Properties predicted by machine learning for materials that may not exist (not first-principles results)

With ML-r2SCAN with HSE06 band edges, we obtain for a LaIr5/F-terminated diamond(100) stack (remark: this method failed a lab check) an Ec − EF at the interface of 0.69 eV.
Calculations on the (021) surface plane of MgCoGe2 (magnesium cobalt germanide) (space group Cmcm) with ML-r2SCAN meta-GGA yield a vacuum work function of 3.93 eV.
Calculations on intermetallic ReNi2 (01-12) (space group P-3m1) with ML-DFT-LDA yield a vacuum work function of 5.27 eV.
With ML-r2SCAN+rVV10, we obtain for ZnPb4Te5 (zinc lead telluride) (space group I4/m) a K0 of 45.2 GPa.
With ML-r2SCAN+rVV10 with HSE06 band edges, we obtain for zirconium disilicide (021) on top of boron phosphide (110) (remark: this method failed a lab check) an Ec − EF at the interface of 1.11 eV.
With ML-r2SCAN+rVV10 with HSE06 band edges, we obtain for R-3m SmSI(0001) on R-3m Bi2GeTe4(0001) (remark: 4f levels left out) a valence band discontinuity ΔEv (positive if higher in SmSI) of -1.56 eV.
Calculations on the Li_Mg defect in Ca2MgO3 (calcium magnesium oxide) (space group P-3m1) with ML-r2SCAN with HSE06 band edges (remark: further charges may be stable) yield a transition level ε(0/1-) measured from the VBM of 0.97 eV.
With ML-r2SCAN meta-GGA, we obtain for a dilute Ge impurity in Nb (space group Im-3m) a solution enthalpy referenced to the pure solute element of -1.02 eV.
Calculations on RbCdCl2F (space group Cmce) with ML-r2SCAN+rVV10 yield a hole effective mass of 2.67 m0.
With ML-r2SCAN on a learned potential's paths, we obtain for S vacancy (V_S) diffusion in MgS (magnesium sulfide) (space group P6_3mc) (ion charge: -2, path: the easiest) a migration barrier of 1.31 eV.
With ML-r2SCAN meta-GGA, we obtain for Cs7NaPb8 (space group Pa-3) a κL (avg., isotopically pure, 300 K, r2SCAN-BTE) of 0.240 W/m·K.
With ML-r2SCAN meta-GGA, we obtain for BaSn2F6 (barium tin fluoride) (space group C2/c) a predicted band gap of 3.96 eV.
Calculations on Ba5HfFeMoO10 (space group Cmcm) with ML-r2SCAN+U+rVV10 yield a G-modulus of 60 GPa.
Calculations on Ca2V3Pd11Pt12 (space group C2/m) with ML-r2SCAN meta-GGA yield a G-modulus of 71 GPa.
Calculations on amorphous Hf13.1Zr10.9Al7.5Si6O45N17.5 with ML-r2SCAN+rVV10 (remark: a learned potential made the glass) yield an E-modulus of 147 GPa.
With ML-r2SCAN+rVV10, we obtain for amorphous Zr-Nb-O (cation ratio Zr:Nb = 97:3) (remark: a learned potential made the glass) a formation energy of -3.63 eV atom⁻¹.
With ML-r2SCAN with HSE06 band edges, we obtain for the C_Sb defect in PtSiSb (space group Pbca) (remark: further charges may be stable) a transition level ε(0/1-) measured from the VBM of 0.01 eV.
With ML-r2SCAN+rVV10, we obtain for the MnIr(110)/beryllium sulfide (110) interface (remark: this method failed a lab check) an ideal work of separation of 1.65 J/m2.
Calculations on Be2Sn2N3P (space group C2) with ML-r2SCAN meta-GGA yield a static dielectric constant of 12.3.
With ML-r2SCAN+rVV10 with HSE06 band edges, we obtain for hafnium triselenide (001)/strontium titanate (100), lattice match 2 a valence band discontinuity ΔEv (positive if higher in HfSe3) of 0.75 eV.
With ML-r2SCAN meta-GGA, we obtain for intermetallic Ti6Nb5Pd (011) (space group Immm) a vacuum work function of 3.67 eV.
With ML-r2SCAN meta-GGA, we obtain for RbCe12O24 (rubidium cerium oxide) (space group R-3) a G-modulus of 60 GPa.
With ML-r2SCAN meta-GGA, we obtain for Mg8GeO6 (031) (space group C222) a surface formation energy of 1.02 J/m2.
With ML-r2SCAN meta-GGA, we obtain for HfNi2Si2 on InGaP2(001) an interfacial energy σ of 0.68 J/m2.
With ML-r2SCAN meta-GGA, we obtain for YSiFeO5 (space group P31) a static dielectric constant of 14.4.
Calculations on Ga8AgPd2 (space group P4/mmm) with ML-r2SCAN meta-GGA yield a Drude plasma energy ħΩ_p of 6.68 eV.
With ML-r2SCAN meta-GGA, we obtain for SiNb4O12 (space group I-4) a r2SCAN electronic dielectric constant of 5.08.
Calculations on a ZrIr2/6H-SiC(000-1) stack with ML-r2SCAN with HSE06 band edges (remark: this method failed a lab check) yield an Ec − EF at the interface of 0.98 eV.
With ML-r2SCAN with HSE06's shift, we obtain for amorphous Si66B19Sr15 oxide (remark: a learned potential made the glass; this method failed a lab check) a predicted Tauc-plot optical bandgap of 6.89 eV.
With ML-HSE06+SOC, we obtain for Al0.75Ga0.25As0.875Sb0.125/In0.125Al0.875P on GaAs(110) (remark: this method failed a lab check) a conduction band discontinuity ΔEc (positive if higher in In0.125Al0.875P) of -0.23 eV.
With ML-r2SCAN meta-GGA, we obtain for Li2YbGa2WF12 (space group Aea2) an E_form of -3.04 eV atom⁻¹.
Calculations on Zr2TiGeO8 (space group P2) with ML-HSE06 hybrid DFT yield a predicted band gap of 4.59 eV.